Q: What does ML-r2SCAN+rVV10 give for Na₂ZnSi₂P₄ (P4̄m2) (remark: without LO-TO splitting)?
A: The maximum zone-center phonon frequency (no LO-TO splitting) is 512 cm⁻¹.

Task: estimate the ML-r²SCAN result for NiPdAuIn (Fmmm) (remark: without LO-TO splitting).
Answer: maximum zone-center phonon frequency (no LO-TO splitting) 210 cm⁻¹